Machine-learning estimates, not calculations

With ML-r2SCAN+rVV10, we obtain for Li(110) on Y2SiO5(001) (X2 oxyorthosilicate structure) (remark: this method failed a lab check: a work of adhesion's change between two substrates) a work of separation W$_{sep}$ of 1.33 J m⁻².
Calculations on the cubic CeO$_2$ (110)/orthorhombic SnS (100) interface with ML-r2SCAN+rVV10 yield a work of separation W$_{sep}$ of 0.74 J m⁻².
With ML-r2SCAN+rVV10, we obtain for P63/mmc Zr(0001) on Pm-3m HoRh(110) a work of separation W$_{sep}$ of 3.25 J m⁻².
With ML-r2SCAN+rVV10, we obtain for the rhombohedral Cs$_2$O (10$\bar{1}$4)/orthorhombic ZnSb (010) interface a work of separation W$_{sep}$ of 0.43 J m⁻².
With ML-r2SCAN+rVV10, we obtain for the TaN (11$\bar{2}$0) [P$\bar{6}$2m]/cubic CdS (100) interface (remark: this method failed a lab check: work of separation) a work of separation W$_{sep}$ of 0.53 J m⁻².
Calculations on the rutile IrO$_2$ (101)/β-Ta$_2$N (0001) interface with ML-r2SCAN+rVV10 yield a work of separation W$_{sep}$ of 6.3 J m⁻².
Calculations on the tetragonal BaHI (001)/γ-AgI (110) interface with ML-r2SCAN+rVV10 yield a work of separation W$_{sep}$ of 0.19 J m⁻².
With ML-r2SCAN+rVV10, we obtain for the hexagonal Ru$_7$B$_3$ (11$\bar{2}$0)/tetragonal HgCdTe$_2$ (100) [zincblende (110)] interface (remark: this method failed a lab check: work of separation) a work of separation W$_{sep}$ of 2.08 J m⁻².